Estimates, from a fitted model

Columns: ML-estimated electrical resistivity [μΩ cm]; ML-estimated elastic modulus E [GPa]
Fm-3m Cd2B | 16.0, 88
Ca5Ni15Pt4 | 33.2, 155
InCoYb | 69, 90
Be9TiFe2 | 42.2, 273
P4/nmm Na0.8Li0.2AlGe | 426, 56
Pd0.97Ir0.03Cd3 | 12.0, 79
K5Y2Au | 41.5, 8.8
MoORh | 94, 248